Within ML-r2SCAN meta-GGA, NbRu$_3$Ti$_2$ [P-3m1] is found to have a lowest plasma frequency of 3.2 eV.

HLaO$_4$Zn$_2$ [P2$_1$] was studied in ML-r2SCAN meta-GGA, where its largest longitudinal e equals 0.7 C/m².

Within ML-r²SCAN shifted to the HSE06 gap, F$_2$IO$_2$Rb [C2] is found to have an onset of direct absorption at 1 per μm of 5.7 eV.

Within ML-r²SCAN+rVV10, B$_{66}$Sr$_{13}$ [Amm2] is found to have a density of 3.5 g/cm³.